Estimates, from a fitted model

ML-estimated lattice constant c [Å]
MgSiSm (space group P6_3/mmc) = 5.63
KYSe2 (space group R-3m) = 23.07
BaGaS7Sm3 (space group P6_3) = 7.83
Mn8TaZr3 (space group R3m) = 10.35
As2PdTb (space group P4/nmm) = 9.38
NdGa3Pd (space group I4/mmm) = 11.20
Cd3F20FeZr3 (space group P6_3/m) = 9.90
La3Mg2O14Sb3 (space group R-3m) = 16.68
O2TeYb2 (space group P-3m1) = 8.13
LuP2Pd4 (space group P4_2/mnm) = 4.442
Ca2CdN2 (space group I4/mmm) = 11.90
PrO8Si1.6Cu3.4 (space group P4/mmm) = 6.90
BaGd2Ge2 (space group P4/mbm) = 8.03
CaNd3Sb5 (space group P6_3/mcm) = 6.57
HgSe4SiTl2 (space group I-42m) = 7.12
K3In0.99Ce0.01F6 (space group I4/m) = 9.17